Estimates, from a fitted model

For each compound: ML-estimated modulus of compression [GPa]; ML-estimated Debye temperature [K]
Er0.8HMg4.2 47.8, 370
V3Al3B2O15 79, 570
Zn0.16SiSnHg1.84P4 79, 290
CsTmCd3S5 40.6, 210
TaCr2SbO8 195, 570
K2SrMo2O8 38.5, 300
C3H9InMn6Si3 68, 450
CrBiS3 54, 260
MnO13Pb2Sc6 146, 480
PdCoS2 123, 350
Zn3H6N4 37.9, 380
In2Mo3O12 26.5, 270
Zn4Si3Ag2H4O13 78, 340
Mg0.99Cu0.01S 77, 550
K2CdF4 40.2, 300
CeMg2Bi2 40.1, 200